ML estimates

We ran ML-r2SCAN+rVV10 on Pnma YScO3(110) on P42/mnm GeO2(100) and found that its shortest nearest-neighbor distance across the interface is 1.82 Å.
We ran ML-r2SCAN+rVV10 on the cubic sodium (100)/orthorhombic copper selenophosphate (110) interface and found that its shortest nearest-neighbor distance across the interface is 2.74 Å.
We ran ML-r2SCAN+rVV10 on the tetragonal hafnium dihydride (101)/hafnium oxide (100) (Pca21) interface, lattice match 2 and found that its shortest nearest-neighbor distance across the interface is 2.06 Å.
We ran ML-r2SCAN+rVV10 on Pnnm RuSb2(110) on P3121 BaZnO2(10-10) and found that its shortest nearest-neighbor distance across the interface is 1.98 Å.
We ran ML-r2SCAN+rVV10 on the orthorhombic FeAl6 (001)/orthorhombic tin disulfide (001) interface and found that its shortest nearest-neighbor distance across the interface is 2.19 Å.
We ran ML-r2SCAN+rVV10 on the orthorhombic barium zinc oxysulfide (010)/rhombohedral nickel titanate (0001) interface and found that its shortest nearest-neighbor distance across the interface is 2.39 Å.
When the tetragonal dinickel boride (101)/tetragonal tungsten trioxide (001) interface is calculated with ML-r2SCAN+rVV10, the shortest nearest-neighbor distance across the interface is 1.81 Å.
We ran ML-r2SCAN+rVV10 on the orthorhombic ditungsten carbide (010)/tetragonal hafnium oxide (001) interface and found that its shortest nearest-neighbor distance across the interface is 2.02 Å.
We ran ML-r2SCAN+rVV10 on the cubic calcium sulfide (100)/cubic HfMo2 (100) interface and found that its shortest nearest-neighbor distance across the interface is 2.56 Å.
We ran ML-r2SCAN+rVV10 on P-3m1 ZrSe2(0001) on F-43m SiC(110) and found that its shortest nearest-neighbor distance across the interface is 2.48 Å.
We ran ML-r2SCAN+rVV10 on the monoclinic yttrium orthosilicate (10-1)/rhombohedral aluminum fluoride (01-12) interface and found that its shortest nearest-neighbor distance across the interface is 1.80 Å.
When the cubic barium stannate (100)/tetragonal copper(I) sulfide (102) interface is calculated with ML-r2SCAN+rVV10, the shortest nearest-neighbor distance across the interface is 1.96 Å.